Predictions of a model fitted to DFT for materials that may not exist

We ran ML-r²SCAN+rVV10 on CaScGaS (R3m, no. 160) and found that its mean sound speed is 3.49 km/s.
When Sr$_{3}$AuZn (Pmmn, no. 59) is calculated with ML-r2SCAN meta-GGA, the interband ε2 (0.5 eV) is 63.
We ran ML-r2SCAN meta-GGA on La$_{5}$Sn$_{3}$O (P2/c, no. 13) and found that its elastic constant (C13) is 35 GPa.
When NbV3O10 (P-4m2) is calculated with ML-r²SCAN+rVV10, the hole density of states mass is 4.1 m_e.
When Na$_{2}$CaF$_{4}$ (Pbam, no. 55) is calculated with ML-r²SCAN+U shifted to the HSE06 gap, the birefringence at long wavelengths is 0.0074.
When Al(111) on V2C(111) (ζ-Fe2N structure) is calculated with ML-r²SCAN+rVV10, the spacing is 1.36 Å.
We ran ML-r2SCAN meta-GGA on In$_{2}$BaSe$_{4}$ (P-42m, no. 111) and found that its r2SCAN gap without the coupling is 1.92 eV.
We ran ML-r2SCAN meta-GGA on C$_{5}$H$_{5}$YFN$_{5}$O$_{4}$ (P-1, no. 2) and found that its r2SCAN gap without the coupling is 3.77 eV.
We ran ML-r2SCAN meta-GGA on Ti3Ge2Se10O25 (P63mc) and found that its estimated least direct gap is 2.06 eV.
We ran ML-r2SCAN meta-GGA on CaTiNb12Pb9Se3O39 (P21) and found that its cohesive energy is 5.92 eV/atom.
When AuPt$_{3}$ (Pmmn, no. 59) is calculated with ML-r2SCAN meta-GGA, the colour CIELAB (L*) is 86.9.
We ran ML-r²SCAN+rVV10 on K$_{2}$YPuIn$_{4}$Br$_{12}$ (R3, no. 146) and found that its electron mass (in the ab plane) is 38 m_e.
When RbMoO$_{2}$F$_{3}$ (Imma, no. 74) is calculated with ML-r2SCAN meta-GGA, the gap slope with pressure is -2 meV/GPa.
When CaPt$_{4}$Cd$_{2}$Sn$_{4}$ (I-42m, no. 121) is calculated with ML-r2SCAN meta-GGA, the cohesive energy is 4.22 eV/atom.
When MoMnSb (F-43m) is calculated with ML-r2SCAN meta-GGA, the Debye temperature is 362 K.
We ran ML-r²SCAN+U+rVV10 on FeIrCl$_{6}$ (P-31c, no. 163) and found that its vibrational free energy (200 K) is 16.8 meV/atom.